Machine-learning estimates, not calculations

- trigonal PtTe₂ (0001)/4H SiC (0001)B junction: ML-estimated r2SCAN+rVV10 (remark: this method failed a lab check: work of separation) W_sep 0.9 J m-2
- Pd (001)/Nb-terminated Nb₂AlC (0001) (211 MAX type) interface: ML-estimated r2SCAN+rVV10 (remark: this method has passed no lab check, and failed one on pairs that react) W_sep 5.7 J m-2
- orthorhombic PrScO₃ (001)/tetragonal InGaP₂ (112) [zincblende (110)] junction: ML-estimated r2SCAN+rVV10 W_sep 1.4 J m-2
- Cr (110)/TiO2-terminated SrTiO₃ (001) (cubic perovskite type) interface: ML-estimated r2SCAN+rVV10 (remark: this method failed a lab check: a work of adhesion's change between two substrates) W_sep 2.2 J m-2
- cubic Mo₃Ge (110)/cubic Pt (110) junction: ML-estimated r2SCAN+rVV10 W_sep 6.3 J m-2
- hexagonal C (0001)/cubic BaF₂ (110) junction: ML-estimated r2SCAN+rVV10 (remark: this method failed a lab check: work of separation) W_sep 0.3 J m-2
- Pm-3m VTc(110) on Cmcm HfSi2(010): ML-estimated r2SCAN+rVV10 W_sep 4.8 J m-2
- orthorhombic ZrTe₅ (010)/orthorhombic RuB₂ (100) junction: ML-estimated r2SCAN+rVV10 W_sep 1.1 J m-2
- hexagonal SrAg₅ (0001)/hexagonal Pd₂Si (112̄1) junction: ML-estimated r2SCAN+rVV10 W_sep 2.4 J m-2
- cubic DyH₂ (111)/cubic LaPb₃ (111) junction: ML-estimated r2SCAN+rVV10 W_sep 1.3 J m-2
- hexagonal ZrTe (101̄0)/orthorhombic YSi (010) junction: ML-estimated r2SCAN+rVV10 W_sep 1.3 J m-2
- P63/mmc SrIn2P2(0001) on Fm-3m ThO2(111): ML-estimated r2SCAN+rVV10 W_sep 0.8 J m-2
- P4/mmm MnPd(001) on P63mc CdBr2(0001) [4H polytype]: ML-estimated r2SCAN+rVV10 (remark: this method failed a lab check: work of separation) W_sep 0.7 J m-2
- tetragonal InBi (102)/orthorhombic RbO (011) junction: ML-estimated r2SCAN+rVV10 (remark: this method failed a lab check: work of separation) W_sep 0.4 J m-2
- hexagonal Ni₃N (112̄1)/hexagonal YSi₂ (112̄0) junction: ML-estimated r2SCAN+rVV10 W_sep 3.3 J m-2
- P21/m ZrTe3(001) on I-4 ZnIn2Te4(100): ML-estimated r2SCAN+rVV10 (remark: this method failed a lab check: work of separation) W_sep 0.2 J m-2
- cubic KH (100)/rhombohedral RbYS₂ (101̄1) junction: ML-estimated r2SCAN+rVV10 W_sep 0.2 J m-2
- P6/mmm TiB2(0001) on Pm-3m VRh3(111): ML-estimated r2SCAN+rVV10 W_sep 5.8 J m-2
- cubic V₃Ge (100)/cubic LuPd (100) junction: ML-estimated r2SCAN+rVV10 W_sep 3.5 J m-2
- rhombohedral NaTmS₂ (101̄4)/tetragonal ZnSnP₂ (110) junction: ML-estimated r2SCAN+rVV10 W_sep 0.7 J m-2
- tetragonal MnGa (001)/cubic CoAl (110) junction: ML-estimated r2SCAN+rVV10 W_sep 4 J m-2
- cubic Nb (110)/orthorhombic OsP₂ (101) junction: ML-estimated r2SCAN+rVV10 (remark: this method failed a lab check: work of separation) W_sep 4.4 J m-2
- tetragonal RuO₂ (100)/tetragonal Ir₃Si (101) junction: ML-estimated r2SCAN+rVV10 W_sep 2.4 J m-2
- tetragonal FePt (001)/tetragonal TiSb₂ (110) junction: ML-estimated r2SCAN+rVV10 W_sep 3.5 J m-2